Machine-learning estimates, not calculations

rhombohedral LaAlO₃, Al monovacancy complexed with Zr substituting for La; ML-estimated HSE (remark: shallow levels aren't counted); (2-/3-) level relative to the valence band maximum 5.22 eV
zinc-blende SiGe [F-43m], La on Ge's site next to interstitial H, an ordered alloy; surrogate HSE (remark: shallow levels aren't counted); (2+/+) level relative to the valence band maximum 0.16 eV
HfSiO4 [I41/amd], Zr on Si's site next to interstitial H; surrogate HSE; complex binding energy for Zr_Si[2-] + Hᵢ[-] -> (Zr_Si–Hᵢ)[3-] (positive = bound) 0.12 eV
monoclinic HfO2 [P21/c], Mo on Hf's site next to Zr on Hf's site; surrogate HSE; complex binding energy for Fermi level in the middle of the gap (positive = bound) -0.02 eV
C [Fd-3m], Si on C's site next to interstitial F; ML-estimated HSE; complex binding energy for Si_C[0] + Fᵢ[-] + h⁺ -> (Si_C–Fᵢ)[0] (positive = bound) 0.55 eV
zinc-blende GaAs, Mg substituting for Ga complexed with a Ga-on-As antisite; ML-estimated HSE; complex binding energy for neutral pair from neutral constituents (positive = bound) 0.9 eV
CuAu-I ordered InGaAs2 [P-4m2], Al on In's site next to Lu on In's site, an ordered alloy; ML-HSE; complex binding energy for neutral pair from neutral constituents (positive = bound) -0.03 eV
α-quartz GeO₂, interstitial Co atom complexed with a Ge monovacancy; ML-HSE; complex binding energy for V_Ge[4-] + Coᵢ[+] -> (V_Ge–Coᵢ)[3-] (positive = bound) 4.54 eV
2H-AlN, Fe substituting for Al complexed with B substituting for Al; ML-HSE; complex binding energy for neutral pair from neutral constituents (positive = bound) 0.15 eV
ceria (CeO₂) [Fm3̄m], C substituting for O complexed with C substituting for Ce; ML-predicted HSE; complex binding energy for C_Ce[0] + C_O[2+] -> (C_Ce–C_O)[2+] (positive = bound) 4.04 eV
BeO [P63mc], Mo migration by the interstitial mechanism, wurtzite, charge +2; estimated r²SCAN; migration barrier 1.9 eV
diamond-cubic Ge [Fd-3m], Cl on Ge's site next to interstitial H; ML-HSE; complex binding energy for Cl_Ge[+] + Hᵢ[+] -> (Cl_Ge–Hᵢ)[2+] (positive = bound) 1.84 eV
baddeleyite (ZrO₂), interstitial Fe atom complexed with La substituting for Zr; ML-predicted HSE; complex binding energy for La_Zr[0] + Feᵢ[3+] -> (La_Zr–Feᵢ)[3+] (positive = bound) 0.51 eV
HfZrO4 [Pc], Ca on Hf's site next to Li on Zr's site, an ordered alloy; ML-HSE; complex binding energy for neutral pair from neutral constituents (positive = bound) 1.35 eV
bixbyite In₂O₃, Zn substituting for In complexed with Ca substituting for In; estimated HSE; complex binding energy for Ca_In[-] + Zn_In[-] -> (Ca_In–Zn_In)[2-] (positive = bound) -0.33 eV
β-Si₃N₄, Si-on-N antisite complexed with Ag substituting for Si; estimated HSE; complex binding energy for Ag_Si[2-] + Si_N[+] -> (Ag_Si–Si_N)[-] (positive = bound) 3.82 eV